formula  symmetry  functional  remark  result
Mn2CdInPSe3  Pmn21  ML-r²SCAN+rVV10  -  mh* 1.3 m_e
tetragonal BaZn2BeO4  I-42m  ML-r²SCAN  without LO-TO splitting  ω_max(Γ) 707 1/cm
amorphous arsenic-tellurium-selenium (2 at.% As, 92 at.% Te and 6 at.% Se)  -  ML-r²SCAN+rVV10  a learned potential made the glass  Young's modulus 19 GPa
orthorhombic Sr3SnF2  Cmcm  ML-r²SCAN  without LO-TO splitting  ω_max(Γ) 299 1/cm
Tb contact to c-BN(001)  -  ML-r²SCAN  -  interfacial energy γ 1.0 J/m^2
a-In16.8Si8.6Ga6.7Sn5.2O62.8  -  ML-r²SCAN+rVV10  a learned potential made the glass  Young's modulus 100 GPa
rhombohedral ZrFe2Pd6Ru2  R3  ML-r²SCAN  -  plasma frequency 2.9 eV
orthorhombic LiSrNbO4(1 2 1) surface  Pnma  ML-r²SCAN  -  specific surface energy 0.7 J/m^2